ML estimates for real and hypothetical materials:

ML-r2SCAN + spin-orbit coupling gives Ca10(PO4)6Se (space group P-3) a valence spin splitting coefficient α of 0.0000 eV Å.